Estimates from a network trained on simulations for materials that may not exist (not simulated directly):

When In0.875Ga0.125As0.875P0.125/In0.25Al0.5625Ga0.1875As0.4375Sb0.5625 on InAs(110) is calculated with ML-HSE06 + spin-orbit coupling, the predicted first layer's gap is 0.335 eV.

We ran ML-r²SCAN on monoclinic Cu2IrO4 in P2/m and found that its interband ε2 (1 eV) is 9.0.